- CaLaSeNbO6 (Pc): ML-r2SCAN+U (remark: without LO-TO splitting) highest zone-center phonon frequency 816 cm-1
- LaZrNiN (Cmcm): ML-DFT-LDA bulk modulus 138 GPa